According to ML-r2SCAN, YAgZnF6 [No. 2] (temperature: 300) has an average lattice thermal conductivity κL at 300 K without isotope scattering (Boltzmann transport equation, r2SCAN) of 1.2 W m⁻¹ K⁻¹.
According to ML-r2SCAN, Cd3BeTe4 [No. 121] (temperature: 300) has an average lattice thermal conductivity κL at 300 K without isotope scattering (Boltzmann transport equation, r2SCAN) of 5 W m⁻¹ K⁻¹.
At the ML-r²SCAN+rVV10 level, Ge2SiSe6 [I-42d] (at 300 K) shows a kL (no isotope scattering) of 2.2 W m⁻¹ K⁻¹.
At the ML-r2SCAN level, C4H21NO6 [P21/m] (at 300 K) shows a kL (no isotope scattering) of 1.5 W m⁻¹ K⁻¹.